Values estimated by a neural network for known or invented materials (not simulated directly):

crystal & symmetry & theory & result \\
\hline
Li2O10S3 & P2 & ML-r2SCAN shifted to the HSE06 gap & 589 nm absorption coefficient due to k-conserving transitions 0.0 per μm \\
CoHf2N4Y & P1 & ML-DFT-r2SCAN & abs((N_↑ − N_↓)/(N_↑ + N_↓)) at EF 22.0 % \\
trigonal PtTe2(0001)/hexagonal Ti(0001) & - & ML-r2SCAN+rVV10 & work function difference (film minus the substrate) -0.19 eV \\
interface between Pd(001) and B-terminated W2B(001) & - & ML-r2SCAN+rVV10 & separation between the metal and substrate slabs 1.42 Å \\
O40Se7Sn8W & C2 & ML-r2SCANh & volume per atom 14.3 Å3/atom \\
O11Th4Yb2 & C2/c & ML-r2SCAN shifted to the HSE06 gap & direct absorption edge (α = 1 μm⁻¹) 4.68 eV \\
GeK4Ru3S3Se9 & P-1 & ML-r2SCAN + SOC & spin-splitting energy ΔE (CB) 0.0 meV \\
Rb3Tl3PbO8 & R-3m & ML-r2SCAN shifted to the HSE06 gap & direct absorption edge (α = 1 μm⁻¹) 2.82 eV \\
K3O8SnTl3 & R-3m & ML-DFT-r2SCAN & valence-band hole effective mass within the ab plane 1.73 m_e \\
Al2Au3Eu & Cmcm & ML-DFT-r2SCAN & speed of sound (transverse waves) 1.72 km/s \\
SiTa4Te5 & C2/m & ML-r2SCAN+rVV10 & interband contribution to ε2 at 5 eV 11.3 \\
C2N8Sc5Th2Zr3 & Cm & ML-DFT-r2SCAN & ZPE 62.5 meV atom⁻¹ \\